Calculated results with some random noise added

{"compound": "rock-salt TaC", "space_group": "Fm3̄m, no. 225", "system": "vacancy-mediated oxygen diffusion on the carbon sublattice", "method": "approximate r2SCAN", "E_m (3D) [eV]": 3.19}
{"compound": "AlN", "space_group": "P63mc", "system": "P migration by the interstitial mechanism, wurtzite, charge -1", "method": "approximate r2SCAN", "E_m (3D) [eV]": 1.89}
{"compound": "tetragonal TiSrO₃", "space_group": "I4/mcm, no. 140", "system": "Naᵢ migration, charge state +1", "method": "approximate HSE06", "E_m (3D) [eV]": 1.06}
{"compound": "diamond-cubic Ge", "space_group": "Fd3̄m, no. 227", "system": "Tiᵢ migration, charge state +1, unpaired electrons: 3", "method": "approximate r2SCAN", "E_m (3D) [eV]": 1.13}
{"compound": "polar orthorhombic HfO₂", "space_group": "Pca2₁, no. 29", "system": "Wᵢ migration, charge state +2", "method": "approximate r2SCAN", "migration energy barrier along the [1 0 0] direction [eV]": 3.1}
{"compound": "bixbyite Y₂O₃", "space_group": "Ia3̄, no. 206", "system": "Sᵢ migration, charge state -2", "method": "approximate r2SCAN", "remark": "In r2SCAN a form with the displaced host atom further from the guest, or the host further rearranged, lies up to 1.1 eV below the lowest compact form", "E_m (3D) [eV]": 1.5}
{"compound": "tetragonal SnO", "space_group": "P4/nmm, no. 129", "system": "Sᵢ migration, charge state 0", "method": "approximate HSE06", "migration barrier in the (0 0 1) plane [eV]": 1.17}
{"compound": "fcc Ir", "space_group": "Fm3̄m, no. 225", "system": "vacancy-mediated magnesium diffusion on the iridium sublattice", "method": "approximate r2SCAN", "E_m (3D) [eV]": 2.66}
{"compound": "hexagonal BN", "space_group": "P6₃/mmc, no. 194", "system": "Asᵢ migration, charge state +1, unpaired electrons: 2", "method": "approximate r2SCAN", "migration barrier in the (0 0 1) plane [eV]": 0.33}
{"compound": "4H-SiC", "space_group": "P6₃mc, no. 186", "system": "Ruᵢ migration, charge state 0", "method": "approximate HSE06", "migration barrier in the (0 0 1) plane [eV]": 1.49}
{"compound": "ZrSiO4", "space_group": "I41/amd", "system": "Li migration by the interstitial mechanism, zircon-type, charge +1", "method": "approximate r2SCAN", "migration energy barrier along the [0 0 1] direction [eV]": 0.11}
{"compound": "Al2O3", "space_group": "R-3c", "system": "Be migration by the interstitial mechanism, corundum, charge +2", "method": "approximate HSE06", "E_m (3D) [eV]": 1.39}
{"compound": "wurtzite BeO", "space_group": "P6₃mc, no. 186", "system": "Siᵢ migration, charge state +4", "method": "approximate r2SCAN", "remark": "In r2SCAN another form that isn't compact lies up to 0.5 eV below the one that the barrier counts from", "migration barrier in the (0 0 1) plane [eV]": 2.94}
{"compound": "zinc-blende GaAs", "space_group": "F4̄3m, no. 216", "system": "Nᵢ migration, charge state 0, unpaired electrons: 1", "method": "approximate r2SCAN", "E_m (3D) [eV]": 1.51}
{"compound": "SnO2", "space_group": "P42/mnm", "system": "La migration by the vacancy mechanism, rutile, on Sn's site, paired with a vacancy of Sn, charge -5", "method": "approximate HSE06", "remark": "The guest and the vacancy have formal charges of one sign, so they may repel, and be kept together only by the definition", "migration energy barrier along the [0 0 1] direction [eV]": 3.07}
{"compound": "tetragonal ZrO₂", "space_group": "P4₂/nmc, no. 137", "system": "Znᵢ migration, charge state +2", "method": "approximate r2SCAN", "remark": "r2SCAN's barrier changed by +0.35 eV from the smaller supercell to the larger, so it may not be converged in the cell's size; With this defect the whole of the smaller supercell can distort from the tetragonal structure, and fall in r2SCAN by 0.3 eV; The lowest form's or the saddle's largest moves, in the smaller cell and then in HSE06, add up to over 0.8 Å, so HSE06's value is less sure", "E_m (3D) [eV]": 2.4}
{"compound": "diamond-cubic C", "space_group": "Fd3̄m, no. 227", "system": "vacancy-mediated germanium diffusion on the carbon sublattice, charge state -2", "method": "approximate HSE06", "E_m (3D) [eV]": 8.61}
{"compound": "β-Ga₂O₃", "space_group": "C2/m, no. 12", "system": "vacancy-mediated germanium diffusion on the gallium sublattice, charge state -2", "method": "approximate HSE06", "migration energy barrier along the [0 1 0] direction [eV]": 2.61}
{"compound": "zinc-blende BAs", "space_group": "F4̄3m, no. 216", "system": "Cᵢ migration, charge state -2", "method": "approximate HSE06", "E_m (along [0 0 1] and possibly other directions) [eV]": 1.56}
{"compound": "zinc-blende ZnS", "space_group": "F4̄3m, no. 216", "system": "vacancy-mediated nitrogen diffusion on the sulfur sublattice, charge state +1", "method": "approximate HSE06", "E_m (3D) [eV]": 3.04}
{"compound": "In2O3", "space_group": "Ia-3", "system": "Zn migration by the interstitial mechanism, bixbyite, charge +2", "method": "approximate HSE06", "E_m (3D) [eV]": 1.09}
{"compound": "AlAs", "space_group": "F-43m", "system": "S migration by the vacancy mechanism, zinc-blende, on As's site, paired with a vacancy of As, charge -2", "method": "approximate HSE06", "E_m (3D) [eV]": 2.49}
{"compound": "SiGe", "space_group": "F-43m", "system": "Br migration by the interstitial mechanism, ordered zinc-blende, charge -1", "method": "approximate r2SCAN", "E_m (3D) [eV]": 1.52}
{"compound": "rock-salt TiN", "space_group": "Fm3̄m, no. 225", "system": "vacancy-mediated rhenium diffusion on the titanium sublattice", "method": "approximate r2SCAN", "E_m (3D) [eV]": 3.78}
{"compound": "rhombohedral TaLiO₃", "space_group": "R3c, no. 161", "system": "Znᵢ migration, charge state +2", "method": "approximate r2SCAN", "migration barrier in the (0 0 1) plane [eV]": 1.43}
{"compound": "zinc-blende GaSb", "space_group": "F4̄3m, no. 216", "system": "Snᵢ migration, charge state +2", "method": "approximate r2SCAN", "E_m (3D) [eV]": 1.75}
{"compound": "bulk 2H-WSe₂", "space_group": "P6₃/mmc, no. 194", "system": "Moᵢ migration, charge state +1, unpaired electrons: 5", "method": "approximate r2SCAN", "migration barrier in the (0 0 1) plane [eV]": 0.92}
{"compound": "cuprite Cu₂O", "space_group": "Pn3̄m, no. 224", "system": "Pᵢ migration, charge state +1", "method": "approximate r2SCAN", "remark": "At the highest saddle the closed shell isn't the lowest electronic state", "E_m (3D) [eV]": 1.68}
{"compound": "ordered ferroelectric Hf₀.₅Zr₀.₅O₂", "space_group": "Pc, no. 7", "system": "Nᵢ migration, charge state -3", "method": "approximate HSE06", "migration energy barrier along the [1 0 0] direction [eV]": 1.68}
{"compound": "wurtzite ZnO", "space_group": "P6₃mc, no. 186", "system": "Ruᵢ migration, charge state +3, unpaired electrons: 1", "method": "approximate HSE06", "remark": "The search reached its limit of time before it had tried every likely hop, so a lower path is likelier than usual", "E_m (3D) [eV]": 1.24}
{"compound": "hexagonal La₂O₃", "space_group": "P3̄m1, no. 164", "system": "vacancy-mediated germanium diffusion on the lanthanum sublattice, charge state -2", "method": "approximate r2SCAN", "remark": "The lowest form's or the saddle's largest moves, in the smaller cell and then in HSE06, add up to over 0.8 Å, so HSE06's value is less sure", "migration barrier in the (0 0 1) plane [eV]": 1.41}
{"compound": "Al", "space_group": "Fm-3m", "system": "O migration by the interstitial mechanism, fcc", "method": "approximate r2SCAN", "E_m (3D) [eV]": 0.81}